A fitted model's guesses for possibly hypothetical materials (not calculations):

When K₃RbH₄ (space group No. 139) is calculated with ML-r2SCAN + SOC, the conduction-electron spin splitting is 0 meV. We ran ML-r2SCAN+U and HSE06 on Bi₂CuScO₆ (space group No. 146) and found that its maximum harvesting FOM (e_31,f)²/(ε_0ε_r) is 15.2 GPa. When CuSiO₃ (space group No. 189) is calculated with ML-r2SCAN+U, the largest site-resolved magnetic moment is 0.7 μ_B. When BaPd2GaMg (space group P-1) is calculated with ML-r²SCAN, the ε_2^inter(1.5 eV) is 19.